{"formula": "MgZnTeS", "sg": "P3m1", "xc": "ML-r2SCAN", "predicted band gap [eV]": 1.96}
{"formula": "C8H12N2O3", "sg": "P-1", "xc": "ML-r2SCAN+rVV10", "predicted band gap [eV]": 3.45}
{"formula": "Tm2Pt", "sg": "Pnma", "xc": "ML-r2SCAN", "remark": "4f levels left out", "predicted band gap [eV]": 0.00}
{"formula": "Os7In12Al12", "sg": "Pm-3", "xc": "ML-r2SCAN", "predicted band gap [eV]": 0.00}
{"formula": "Mg5MnAl", "sg": "C2/c", "xc": "ML-r2SCAN", "predicted band gap [eV]": 0.00}
{"formula": "Bi3SbIr2O12", "sg": "P-31c", "xc": "ML-r2SCAN", "predicted band gap [eV]": 0.00}
{"formula": "CPt4Zn2", "sg": "I4/mcm", "xc": "ML-r2SCAN", "predicted band gap [eV]": 0.00}
{"formula": "Mg3NbO5", "sg": "P1", "xc": "ML-r2SCAN0", "predicted band gap [eV]": 2.86}
{"formula": "Y5RuSi2", "sg": "Pbam", "xc": "ML-r2SCAN", "predicted band gap [eV]": 0.00}
{"formula": "AgAlF5", "sg": "C2/c", "xc": "ML-r2SCAN", "predicted band gap [eV]": 1.07}
{"formula": "YIrIn3", "sg": "I-4m2", "xc": "ML-r2SCAN", "predicted band gap [eV]": 0.00}
{"formula": "La15Mg6Ta5Mn2Al3Sb", "sg": "P4mm", "xc": "ML-r2SCAN", "predicted band gap [eV]": 0.00}
{"formula": "(Ag6H18N2)Cl2", "sg": "P-1", "xc": "ML-r2SCAN+rVV10", "predicted band gap [eV]": 2.09}
{"formula": "Th6Al3CuN6", "sg": "P31m", "xc": "ML-r2SCAN", "predicted band gap [eV]": 0.00}
{"formula": "B9H8O", "sg": "P21/c", "xc": "ML-r2SCAN+rVV10", "predicted band gap [eV]": 4.74}
{"formula": "KAu3Te2", "sg": "P-3m1", "xc": "ML-r2SCAN", "predicted band gap [eV]": 1.18}
{"formula": "InB12N12(N3)", "sg": "P42/mnm", "xc": "ML-r2SCAN+rVV10", "predicted band gap [eV]": 2.65}
{"formula": "BaTbNaS3", "sg": "C2/m", "xc": "ML-r2SCAN", "remark": "4f levels left out", "predicted band gap [eV]": 2.28}
{"formula": "LiGeZn2", "sg": "Fm-3m", "xc": "ML-r2SCAN+rVV10", "predicted band gap [eV]": 0.00}
{"formula": "ZnHgTe3O8", "sg": "P-1", "xc": "ML-r2SCAN", "predicted band gap [eV]": 3.14}
{"formula": "Ca4Pd2PtAg", "sg": "R-3m", "xc": "ML-r2SCAN", "predicted band gap [eV]": 0.00}
{"formula": "Tl2SiS3", "sg": "Pnma", "xc": "ML-r2SCAN+rVV10", "predicted band gap [eV]": 1.97}
{"formula": "SrB2O4", "sg": "R-3c", "xc": "ML-r2SCAN", "predicted band gap [eV]": 5.48}
{"formula": "LuPtAl", "sg": "Pbam", "xc": "ML-r2SCAN", "predicted band gap [eV]": 0.00}
{"formula": "Ni2FeN3", "sg": "Cmce", "xc": "ML-r2SCAN", "predicted band gap [eV]": 0.00}
{"formula": "Mg3MoO6", "sg": "P31m", "xc": "ML-r2SCAN", "predicted band gap [eV]": 2.82}
{"formula": "Hf2V2CrMo2Ir", "sg": "P-6m2", "xc": "ML-r2SCAN", "predicted band gap [eV]": 0.00}
{"formula": "AlTi3N5", "sg": "P63/mmc", "xc": "ML-r2SCAN", "predicted band gap [eV]": 0.00}
{"formula": "BaNiWO5", "sg": "Pnnm", "xc": "ML-r2SCAN", "predicted band gap [eV]": 2.09}
{"formula": "Ti4Co5Cu", "sg": "P4/mmm", "xc": "ML-r2SCAN", "predicted band gap [eV]": 0.00}
{"formula": "Mo4N", "sg": "P42/mnm", "xc": "ML-r2SCAN", "predicted band gap [eV]": 0.00}
{"formula": "Ta7Ag14Au2S24F", "sg": "Cc", "xc": "ML-r2SCAN", "predicted band gap [eV]": 0.95}